Learned estimates of DFT results for possibly hypothetical materials.

compound, space group, system, method, remark, result
CoP4O11, P21/c, -, ML-HSE, -, predicted band gap 5.10 eV
In3AsS2, "Immm, orthorhombic", (011) surface plane, ML-RPBE, -, adsorption energy of OH by RPBE 0.17 eV
junction between AlP and InGaAs (In content 81.25%) grown on InP(001), -, -, ML-HSE06 + spin-orbit coupling, this method failed a lab check, electron barrier from the first layer into the second -0.39 eV
Gd2HfO5, "Cmcm, orthorhombic", -, ML-r²SCAN+U, -, formation energy -3.79 eV per atom
Cu2RhS4, "Imma, orthorhombic", (211) surface plane, ML-r²SCAN, -, work function 5.56 eV
BaSrCa2, Cmcm, -, ML-r²SCAN, -, shear modulus 6.7 GPa
"amorphous Si–As–Se (26 at.% Si, 30 at.% As and 44 at.% Se)", -, -, ML-r²SCAN with HSE06's shift, a learned potential made the glass; this method failed a lab check, predicted Tauc gap 1.87 eV
Sb2O5, "C2/m, monoclinic", -, ML-r²SCAN, without LO-TO splitting, highest zone-center phonon 867 cm⁻¹
Cd3MgSe4, P-43m, Se on Cd's site, ML-HSE, further charges may be stable, transition level above valence band (+1/0) 0.63 eV
junction between β-(In0.125Ga0.875)2O3 and β-Al0.25In0.25Ga1.5O3 grown on β-Al0.75In0.25GaO3(010), -, -, an ML model of a dielectric-dependent hybrid + spin-orbit coupling, this method failed a lab check, electron barrier from the first layer into the second 0.23 eV
Zr2Cd4H3, P6/mmm, (30-31) surface, ML-r²SCAN, -, surface energy 0.99 J/m²
GdCu2InO4, P-3m1, -, ML-HSE, -, predicted band gap 2.00 eV
Ba7HfNbTe39, Cmmm, -, ML-r²SCAN+rVV10, -, shear modulus 12.9 GPa
NdAlO3, "R3c, rhombohedral", -, ML-r²SCAN, without LO-TO splitting, highest zone-center phonon 766 cm⁻¹
Ge/AlAs0.4375P0.5625 on GaAs(001), -, -, ML-HSE06 + spin-orbit coupling, this method failed a lab check, hole barrier from the first layer into the second 1.41 eV
"Ni–Au–P glass (55 at.% Ni, 24 at.% Au and 21 at.% P)", -, -, ML-r²SCAN, a learned potential made the glass, density 11.16 g/cm³
CuPdSbO3, "P2_12_12_1, orthorhombic", -, ML-r²SCAN, without LO-TO splitting, highest zone-center phonon 717 cm⁻¹
amorphous Zn41In35Si24 oxide, -, -, ML-r²SCAN+rVV10, a learned potential made the glass, Young's modulus 91 GPa
Sr3La2VCu3Se3S6, "Cmcm, orthorhombic", oxygen incorporated on the sulfur sublattice, ML-DD-RSH-CAM, further charges may be stable, transition level above valence band (0/-1) 2.14 eV
K3SbO4, "P2/c, monoclinic", -, ML-r²SCAN0, without LO-TO splitting, highest zone-center phonon 665 cm⁻¹
ML PtSe2/TiC(100), -, -, ML-r²SCAN+rVV10 with HSE06 band edges, this method failed a lab check, electron barrier 0.65 eV
amorphous Ti0.63La0.22Nb0.15Ox, -, -, ML-r²SCAN+rVV10, a learned potential made the glass, formation energy -3.39 eV/atom
MgMoN2, "R3m, rhombohedral", -, ML-DD-RSH-CAM with spin-orbit coupling, -, predicted band gap 1.18 eV
LiBe2AlSe4, Pc, -, ML-r²SCAN, -, formation energy -1.06 eV per atom
K3B5O8(OH)2, Fdd2, (100) surface, ML-r²SCAN+D4, -, surface energy 0.51 J/m²
Sc3GaS, "Cmcm, orthorhombic", -, ML-r²SCAN, -, bulk modulus 87 GPa
amorphous Ni50Co42B8, -, -, ML-r²SCAN, a learned potential made the glass, density 8.74 g/cm³
"R-3m Tl2O(0001) on I4/mmm Sr4P2O(001), fit 2", -, -, ML-r²SCAN+rVV10 with HSE06 band edges, -, valence offset (film less substrate) -0.52 eV
SrGa2Ge2O8, "P2_1/c, monoclinic", "aluminum incorporated on the germanium sublattice, in the growth environment that most promotes this defect", ML-r²SCAN with HSE06 band edges, further charges may be stable, formation energy with Fermi level in mid gap 1.09 eV
ZrRhSn, "F-43m, cubic", -, ML-r²SCAN, -, bulk modulus 136 GPa
CaFeAgP, P4/nmm, -, ML-r²SCAN, -, plasma frequency 2.76 eV
Rb2Ga2Sb2O7, "Cmcm, orthorhombic", -, ML-r²SCAN, -, electron effective mass 0.92 electron masses